Estimates for ideal, clean interfaces

surrogate r2SCAN+rVV10 run on tetragonal Zr3Te(110) on cubic SrTiO3(110) (remark: this method failed a lab check: work of separation) finished: work of separation = 2.5 J m-2
surrogate r2SCAN+rVV10 run on cubic SrMg(100) on orthorhombic InBr(010) (remark: this method failed a lab check: work of separation) finished: work of separation = 1.11 J m-2
surrogate r2SCAN+rVV10 run on cubic SrMg(110) on cubic Nb3Te(110) finished: work of separation = 1.99 J m-2
surrogate r2SCAN+rVV10 run on Fm-3m Cu(110) on P6/mmm FeSn(10-10) finished: work of separation = 2.43 J m-2
surrogate r2SCAN+rVV10 run on tetragonal Pd4S(001) on cubic Ta(100) finished: work of separation = 5.31 J m-2
surrogate r2SCAN+rVV10 run on K(110) on ZrSi(210) (FeB structure) (remark: this method has passed no lab check, and failed one on pairs that react) finished: work of separation = 0.9 J m-2
surrogate r2SCAN+rVV10 run on hexagonal CoSn(20-21) on cubic Rh(110) finished: work of separation = 3.54 J m-2
surrogate r2SCAN+rVV10 run on Cmcm ZrSi(001) on Pm-3m TaIr3(100) finished: work of separation = 4.93 J m-2